* Ca5LaSc3Ga4Pt4 in R3m: ML-DFT (r2SCAN) elastic stiffness constant C11 107 GPa
* Bi₄Cs₃In₂Sr₂ in I-4m2: ML-r2SCAN+rVV10 elastic stiffness constant C11 28 GPa
* AlFe₂Sm in Pmma: ML-DFT (r2SCAN) elastic stiffness constant C11 155 GPa
* BeHgS₂ in P-4m2: ML-r2SCAN+rVV10 elastic stiffness constant C11 134 GPa
* AuHfNTa in Cmcm: ML-DFT (r2SCAN) elastic stiffness constant C11 357 GPa
* Al₅Be₂Ti in I4/mmm: ML-DFT (r2SCAN) elastic stiffness constant C11 205 GPa
* Co₆FeInSc₅Sn₂ in P4/mmm: ML-DFT (r2SCAN) elastic stiffness constant C11 195 GPa
* Ge₂InNi₂ in I4/mmm: ML-DFT (r2SCAN) elastic stiffness constant C11 163 GPa
* C₇H₁₁MnS₂O₄P in P2₁: ML-r2SCAN+rVV10 elastic stiffness constant C11 30 GPa
* Cr₃N₄Y in P2/c: ML-DFT (r2SCAN) elastic stiffness constant C11 411 GPa
* Mg₆NiRh₂ in P4₂/mnm: ML-DFT (r2SCAN) elastic stiffness constant C11 115 GPa
* Al₁₅Co₄Fe₁₆V₅ in P4₂/mcm: ML-DFT (r2SCAN) elastic stiffness constant C11 267 GPa
* Ta5W4Ti in P4/mmm: ML-DFT (r2SCAN) elastic stiffness constant C11 344 GPa
* LaZnAsRu6Rh5 in P4/nmm: ML-DFT (r2SCAN) elastic stiffness constant C11 363 GPa
* Al₂Ir₂LaPZr₃ in Amm2: ML-DFT (r2SCAN) elastic stiffness constant C11 184 GPa
* CrCsO₇P₂ in C2: ML-r2SCAN and HSE06 elastic stiffness constant C11 168 GPa
* Zr7Sc2VP9 in Pnma: ML-DFT (r2SCAN) elastic stiffness constant C11 227 GPa
* IrPdSr₂Zn₆ in R-3m: ML-DFT (r2SCAN) elastic stiffness constant C11 103 GPa
* Bi₃Mn₂O₁₄V₃ in Pmma: ML-r2SCAN+U elastic stiffness constant C11 123 GPa
* Gd₆Ho₃Ir₁₂La₂Tm in Cm: ML-DFT (r2SCAN) elastic stiffness constant C11 189 GPa
* C₁₈H₁₈Bi₂Br₆Pd₄ in P-1: ML-r2SCAN+rVV10 elastic stiffness constant C11 36 GPa
* Mg₃O₅Rb₄ in C2/c: ML-DFT (r2SCAN) elastic stiffness constant C11 83 GPa
* NbPd3Al2 in P4/mmm: ML-DFT (r2SCAN) elastic stiffness constant C11 252 GPa
* AlScSiZn₂ in Imm2: ML-DFT (r2SCAN) elastic stiffness constant C11 166 GPa
* LaPdZn₂ in R3m: ML-DFT (r2SCAN) elastic stiffness constant C11 123 GPa
* GaNi₄O₁₄Y₂Zn in R-3m: ML-r2SCAN+U+rVV10 elastic stiffness constant C11 306 GPa
* NbY2Cu3 in P4/mmm: ML-DFT (r2SCAN) elastic stiffness constant C11 141 GPa
* Al₅Ce₄Cr₃GeIn₁₅ in P4/mmm: ML-DFT (r2SCAN) elastic stiffness constant C11 117 GPa
* C₄Nb₃PtS₆Zr₃ in Im-3m: ML-r2SCAN+rVV10 elastic stiffness constant C11 309 GPa
* Bi₆Ge₂OSe₃ in C2/m: ML-DFT (r2SCAN) elastic stiffness constant C11 62 GPa
* GeInNiPu₂Rh₄ in P4/mbm: ML-DFT (r2SCAN) elastic stiffness constant C11 210 GPa
* BaPtCr2O8 in P-3: ML-DFT (r2SCAN) elastic stiffness constant C11 57 GPa